Rough figures, taken from calculations and perturbed at random

formula & space group & case & functional & remark & result \\
\hline
o-HfO2 & Pca21 & single Zr atom replacing Hf next to C at a site normally held by O & approximate HSE06 & the host may rearrange around C_O–Zr_Hf(+4); C_O–Zr_Hf(+4) may not be converged & transition level above valence band (+4/+3) 3.42 eV \\
ZrO2 & P42/nmc & migration of interstitial Cl, tetragonal, charge -1 & approximate HSE06 & The r2SCAN search in the smaller supercell gave a path whose top lies 0.7 eV above this path's highest saddle in that same cell; With this defect the whole of the smaller supercell can distort from the tetragonal structure, and fall in r2SCAN by 1.8 eV; The lowest form's or the saddle's largest moves, in the smaller cell and then in HSE06, add up to over 0.8 Å, so HSE06's value is less sure & energy barrier for diffusion (excluding formation) (within the (0 0 1) plane) 0.88 eV \\